ML estimates for possibly hypothetical materials (not first-principles results):

Task: estimate the ML-DFT-r2SCAN result for Ag$_2$CoLa(001) (Cmcm, no. 63).
Answer: work function 3.66 eV